ML estimates for possibly hypothetical materials (not calculations)

Crystal, Symmetry, Case, Theory, E_vac − E_VBM [eV]
MgGdLiN2, P3m1, (10-12) facet, ML-DFT (r2SCAN), 3.2